Ba5SrMg2Si4O16 (P2) by ML-DD-RSH-CAM with spin-orbit coupling => predicted band gap 8.31 eV
Ca26Mg(O2)27 (No. 139) by ML-DD-r²SCANH with spin-orbit coupling => predicted band gap 6.61 eV
calcium ruthenium tungsten oxide CaRuWO6 (No. 149) by ML-HSE06 => predicted band gap 1.82 eV
CsNaKAuPb3Sn (P-1) by ML-G0W0 with spin-orbit coupling => predicted band gap 0.76 eV
copper chromium indium sulfide Cu2Cr3InS8 (No. 166) by ML-HSE06 => predicted band gap 0.00 eV
BeIn4Se7 (C2) by ML-HSE06 => predicted band gap 1.75 eV
SrSiBN3 (No. 14) by ML-G0W0 with spin-orbit coupling => predicted band gap 5.37 eV
calcium nickel antimonide CaNi2Sb2 (No. 166) by ML-HSE06 => predicted band gap 0.00 eV
calcium titanium oxide Ca2Ti7O16 (No. 148) by ML-HSE06 => predicted band gap 4.15 eV
Ca2TiTl4SiO8 (R-3m) by ML-DD-r²SCANH with spin-orbit coupling => predicted band gap 2.35 eV
RaY5Fe2CuSe12 (No. 2) by ML-HSE06 => predicted band gap 1.63 eV
Li3Te2 (P21/m) by ML-HSE06 => predicted band gap 1.29 eV
SrV(AsO4)2 (No. 12) by ML-HSE06 => predicted band gap 3.14 eV
potassium indium nickel fluoride K2InNiF7 (No. 2) by ML-HSE06 => predicted band gap 5.62 eV
CuCd3AlS5 (P1) by ML-HSE06 => predicted band gap 2.09 eV
potassium niobium sulfide KNbS3 (No. 11) by ML-HSE06 => predicted band gap 1.17 eV